Compound  Symmetry  Method  Remark  Result
Pnma SrZnO2(001) on Fd-3m Si(100), fit 4  -  ML-r2SCAN+rVV10 with HSE06 band edges  -  conduction band offset ΔE<sub>c</sub> (positive if lower in the substrate) -0.17 eV
SmHfO3  Pnma  ML-r2SCAN+U  4f levels left out  estimated minimum direct energy gap 1.52 eV
amorphous Ge<sub>24</sub>As<sub>44</sub>S<sub>32</sub> (at.%)  -  ML-r2SCAN+rVV10  a learned potential made the glass  average coordination number 2.9
Ba3MgSi8  R32  ML-DFT-r2SCAN  -  density of states at the Fermi level with spin-orbit coupling 0.085 per eV per atom
La2Al17  R-3m  ML-DFT-r2SCAN  -  figure of merit ρ<sub>0λ</sub> 13.0 ×10⁻¹⁶ Ω m²
Ba<sub>2</sub>La<sub>3</sub>Sn<sub>3</sub>Ge<sub>2</sub>Pd<sub>2</sub>Rh  C2  ML-DFT-r2SCAN  -  interband part of Im ε(ω) at a photon energy of 2 eV 15.5
trigonal CaMg<sub>2</sub>N<sub>2</sub>(0001)/monoclinic Ga<sub>2</sub>O<sub>3</sub>(100) interface  -  ML-r2SCAN+rVV10 with HSE06 band edges  -  conduction band offset ΔE<sub>c</sub> (positive if lower in the substrate) 2.22 eV
TaGa<sub>3</sub>Si<sub>2</sub>  P-3m1  ML-DFT-r2SCAN  -  average volume per atom 16.8 Å³/atom
amorphous Hf22.8Al18.6O28.7N29.9  -  ML-r2SCAN+rVV10  a learned potential made the glass  cation coordination number (mean) 5.09
Gd<sub>3</sub>ZnGaS<sub>7</sub>  P6<sub>3</sub>  ML-DFT-r2SCAN  -  phonon free energy F<sub>ph</sub>(200 K) 13.6 meV per atom
Bi<sub>7</sub>Mg<sub>16</sub>SeO<sub>32</sub>  C2  ML-r2SCAN+U  -  theoretical density 6.02 g/cm³
Hf<sub>3</sub>Ti<sub>2</sub>Rh<sub>2</sub>  C2/m  ML-DFT-r2SCAN  -  spectral reflectance R(λ) at 550 nm 54.3 %
Cd<sub>2</sub>Si<sub>3</sub>Se<sub>6</sub>S<sub>2</sub>  Pm  ML-DFT-r2SCAN  -  estimated slope of the minimum direct gap vs. ln(V/V<sub>0</sub>) -1.41 eV
GdMgPt  P3<sub>2</sub>12  ML-DFT-r2SCAN  -  ρλ figure of merit along the worst transport axis 30.5 ×10⁻¹⁶ Ω m²
SrCa<sub>3</sub>Ni  Cm  ML-DFT-r2SCAN  -  tensile modulus 25.2 GPa
Na2SiTeSe2  Cmc21  ML-r2SCAN+rVV10  -  width of the widest forbidden frequency range between phonon bands 89 cm-1